According to ML-r2SCAN+rVV10, Sn16H16N2O3S in P-1 has a hole DOS mass m_dh of 1.9 m0.
According to ML-r2SCAN+rVV10, Na2WS4 in Pnma has an A^U of 0.4.
At the ML-HSE06 level, Ti3CrInO9 in Pmna shows a predicted minimum direct band gap of 3.5 eV.
At the ML-r2SCAN level, amorphous Ni88W7B5 (remark: a learned potential made the glass) shows an average coordination number of 12.